Estimates, from a fitted model

Sr2B0.1H3I0.9 datasheet
ML-estimated band gap (typ.): 3.08 electron volts
ScCu0.94Tl0.06S2 datasheet
ML-estimated band gap (typ.): 2.03 electron volts
LiBiSe2 datasheet
ML-estimated band gap (typ.): 0.42 electron volts
CuZn(SiO3)2 datasheet
ML-estimated static dielectric constant (typ.): 7.2
Ca2Tl2Se3O12 datasheet
ML-estimated refractive index (typ.): 1.8
HoBe3In3 datasheet
ML-estimated work function (typ.): 3.95 eV
SmZr3AsO10 datasheet
ML-estimated thermal conductivity (typ.): 2.79 W/(m K)
BaNi2 datasheet
ML-estimated Debye temperature (typ.): 171 kelvins